Approximate values: calculated results with some random noise added.

Q: What is the approximate r²SCAN migration barrier in all three dimensions for Ca interstitial migration in anatase TiO₂ (I4₁/amd, q = +2)? A: 0.72 eV.
The complex binding energy (positive if bound) for (B(C)-Mg(C)) (q = 0) from B(C) (q = -1) + Mg(C) (q = +1) for the (Mg(C) + B(C)) complex in C (Fd3̄m), according to approximate HSE06, is 1.47 eV.
As for the Si₀.₇₅Ge₀.₂₅/Si(110) heterostructure with an interfacial Ge or Si atom replaced by As (incorporated dose: 1.19x10^14 at/cm2) (remark: the alloy is an ordered stand-in), the energy at the Ge site in bulk Si₀.₇₅Ge₀.₂₅ relative to the main interface site with approximate r²SCAN comes out at about -0.04 eV.
Method: approximate r²SCAN; property: complex binding energy (positive if bound) for (In(Sn)-Zn(Sn)) (q = -3) from In(Sn) (q = -1) + Zn(Sn) (q = -2); structure: In on Sn's site next to Zn on Sn's site in rutile SnO2 (P42/mnm); value: -0.9 eV.
Evaluating the (2−/0) CTL above the VBM for La on Hf's site next to Y on Hf's site in HfZrO4 (Pc, an ordered alloy) with approximate HSE06 gives 1.3 eV.
This section concerns beryllium occupying the silicon site at the interface of GaP grown on (001)-oriented silicon (incorporated dose: 1.69x10^14 at/cm2), whose segregation energy relative to bulk silicon in approximate r²SCAN is about -1.1 eV.
Result for the (Mn(Ga) + Ge(Ga)) complex in GaN, approximate r²SCAN level, (0/+) CTL above the VBM: about 1.72 eV.
We consider the Ge/Si(001) interface, for which the approximate r²SCAN valence band offset Ev(Ge) − Ev(Si) is about 0.66 eV.
Approximate HSE06 predicts the partition energy E_part (in In₀.₅Ga₀.₅P − in GaAs) for interfacial Te occupying As or P lattice sites in the In₀.₅Ga₀.₅P/GaAs(001) heterostructure (incorporated dose: 1.56x10^14 at/cm2) to be 0.09 eV.
For reference, the approximate HSE06 E_mig within the (0 0 1) plane for Co interstitial migration in bulk 2H-MoS₂ (P6₃/mmc, q = +1, unpaired electrons: 2) is about 0.31 eV.
Using approximate PBE0, we find that the (0/2+) CTL below the CBM for Zn on Ga's site next to interstitial Ga in beta-Ga2O3 (C2/m) (remark: at or just beyond a band edge in HSE06) is 0.08 eV.
We report the approximate r²SCAN upper limit on E_mig for 3D diffusion for Ti interstitial migration in AlN (q = +2, unpaired electrons: 2) (remark: r2SCAN's barrier changed by +0.32 eV from the smaller supercell to the larger, so it may not be converged in the cell's size; The lowest form's or the saddle's largest moves, in the smaller cell and then in HSE06, add up to over 0.8 Å, so HSE06's value is less sure) as 2.5 eV.
For a system consisting of the (Sr(La) + Sr(La)) complex in A-type La₂O₃ (remark: the host may rearrange around Sr_La–Sr_La(0)), the approximate HSE06 complex binding energy (positive if bound) for neutral defects is 1.59 eV.
Next is interfacial B occupying Al or Ga lattice sites in the Al₀.₂₅Ga₀.₇₅N/GaN(0001) heterostructure (incorporated dose: 2.85x10^14 at/cm2), where approximate r²SCAN puts the interface segregation energy with respect to a bulk-like site in Al₀.₂₅Ga₀.₇₅N at about 0.0 eV.
The approximate r²SCAN (VASP, relaxed, k points: 4, spin orbit: False) data give the segregation energy E_seg from the bulk for germanium contacted by amorphous Ti₀.₅₀Ge₀.₅₀ (sample 1) with Sb in place of Ge at site 1 of plane 5 (4 neighboring Ge atoms) as -0.2 eV.
